{"formula": "AgHgO15P2PuTa2", "sg": "P-1, #2", "xc": "ML-r2SCAN meta-GGA", "κ_L (avg., isotopically pure, 300 K, r2SCAN-BTE) [W/(m K)]": 1.4}
{"formula": "CaGa2Y3", "sg": "Pmc21, #26", "xc": "ML-r2SCAN meta-GGA", "orientation-averaged linear expansion coefficient α(300 K) [ppm/°C]": 12}
{"formula": "Au2BiK4Sb(102)", "sg": "Amm2, #38", "case": "from the bulk band edges", "xc": "ML-r2SCAN+rVV10", "ionization potential (IP) [eV]": 3.0}
{"formula": "Ag(111) on Y2O3(110) (bixbyite structure)", "xc": "ML-r2SCAN+rVV10 with HSE06 band edges", "electron injection barrier [eV]": 2.8}